Estimated by a model fitted to DFT

estimated HSE predicts that a vacancy of Al next to interstitial Li in alpha-Al2O3 (space group R-3c) has a binding energy of the complex ($\mathrm{V_{Al}}$[0] + $\mathrm{Li_{i}}$[+1] ⇌ ($\mathrm{V_{Al}}$–$\mathrm{Li_{i}}$)[+1], isolated defects minus complex) of 1.7 eV.